Estimates for ideal, clean interfaces

Task: estimate the ML-predicted r2SCAN+rVV10 result for tetragonal Pt<sub>3</sub>Ge(101) on a monoclinic NbTe<sub>2</sub>(10-1) substrate.
Answer: work of separation W<sub>sep</sub> 1.2 J/m2

Task: estimate the ML-predicted r2SCAN+rVV10 result for cubic YH<sub>2</sub>(111) on a cubic YSb(100) substrate.
Answer: work of separation W<sub>sep</sub> 1.3 J/m2

Task: estimate the ML-predicted r2SCAN+rVV10 result for cubic YIr<sub>2</sub>(111) on a cubic HoTl(111) substrate.
Answer: work of separation W<sub>sep</sub> 3.8 J/m2

Q: What does ML-predicted r2SCAN+rVV10 give for R-3m SrCN2(01-12) on F-43m ScPdSb(110)?
A: The work of separation W<sub>sep</sub> is 1 J/m2.